These notes report only estimates from a machine-learned model of what the named methods would give, not calculations or measurements. Some random noise has been added.

We report the ML-predicted r2SCAN dopant segregation energy (best interface site relative to the semiconductor interior, negative if the interface is preferred) for one Zr atom in an interstitial position located at the Si(001)/amorphous Ta0.6Si0.4O2.3 boundary (remark: an idealized interface; a learned potential made the glass) as about -1.85 eV.
The interfacial segregation energy (energy at the preferred interface site, taking the semiconductor interior as zero) for a single C atom replacing Si at the junction of LaSe (relaxed from COD 1539378) and Si(111) (remark: an idealized interface), according to ML-predicted r2SCAN, is -0.4 eV.
Here the dopant segregation energy (positive if the dopant prefers the semiconductor interior to every interface site) for the Ir2Si (Co2Si type)/Si(111) interface with the Cr_i defect (remark: an idealized interface) is given by ML-predicted r2SCAN as -1.60 eV.
In this work, the interfacial segregation energy for the PtGe2/Ge(001) heterointerface hosting C occupying one Ge site (remark: an idealized interface) at the ML-predicted r2SCAN level is -0.8 eV.
Question: For Hf at an interstitial site at the buried interface of Cd-covered Si(111) (remark: an idealized interface), what is the best-site segregation energy (interface minus semiconductor interior) in ML-predicted r2SCAN? Answer: -1.8 eV.
In the ML-predicted r2SCAN description of substitutional Sb on the Si site at the interface of Si(001) with an overlayer of Pt5Ga3 (relaxed from COD 1523253) (remark: an idealized interface), the segregation energy per atom (most stable interface position minus a position inside the semiconductor) is -0.75 eV.
The interfacial dopant segregation energy for one O atom in an interstitial position at the interface that Ge(110) forms with VSi2 (remark: an idealized interface), according to ML-predicted r2SCAN, is about -1.29 eV.
For a system consisting of interstitial C in the interfacial region of Gd/SiGe(110) (remark: an idealized interface), the ML-predicted r2SCAN interface segregation energy (lowest-energy interface site minus semiconductor bulk site) is -4.3 eV.
The ML-predicted r2SCAN data give the bulk-to-interface transfer energy (dopant energy at the best interface site minus that in the semiconductor) for a substitutional As atom at the ScNiSi/Si(001) interface (remark: an idealized interface) as -1.0 eV.
Evaluating the interfacial segregation energy (energy at the preferred interface site, taking the semiconductor interior as zero) for interstitial Sc at the interface that Si(001) forms with Ta2Si (CuAl2 type) (remark: an idealized interface) with ML-predicted r2SCAN gives about -1.78 eV.
The predicted dopant segregation energy for an interstitial Pt atom where LaB6 (relaxed from COD 2104747) meets Si(001) (remark: an idealized interface), using ML-predicted r2SCAN, is about -2.9 eV.
Based on ML-predicted r2SCAN, the dopant segregation energy for the Nb interstitial in the interfacial region of BeCu/SiGe(001) (remark: an idealized interface) is estimated at about -2.29 eV.
[ML-predicted r2SCAN] The segregation energy (best interface site versus semiconductor bulk, negative values favour pile-up) for an interface between SrSi and Si(110) containing an interstitial Fe atom (remark: an idealized interface) is about -2.19 eV.
With ML-predicted r2SCAN, the interfacial segregation energy (energy at the preferred interface site, taking the semiconductor interior as zero) for the Ga-on-Si substitution in the interfacial region of LaGa2/Si(001) (remark: an idealized interface) is -1.39 eV.
Modelling Ni at an interstitial site placed at the K-on-Si(111) interface (remark: an idealized interface) with ML-predicted r2SCAN, one finds that the best-site segregation energy is -0.6 eV.
The best-site segregation energy obtained with ML-predicted r2SCAN for the Au interstitial at the buried interface of Pt2Ge-covered Ge(111) (remark: an idealized interface) is -1.45 eV.
ML-predicted r2SCAN puts the dopant segregation energy for the S_i defect at the boundary between Si(111) and a film of Ti3Pt5 (remark: an idealized interface) at -1.37 eV.
Next is a single Au interstitial where Pt meets Ge(110) (remark: an idealized interface), where ML-predicted r2SCAN puts the bulk-to-interface segregation energy at -2.1 eV.
